crystal & symmetry & system & method & E_form [eV] \\
\hline
In₂Y & Cmcm, no. 63 & neutral V_{Y} defect, in the yttrium-rich limit & ML-DFT (r2SCAN) & 2.40 \\
Cd₈Se₇S & F-43m, no. 216 & neutral V_{Cd} defect, in the cadmium-rich limit & ML-DFT (r2SCAN) & 3.69 \\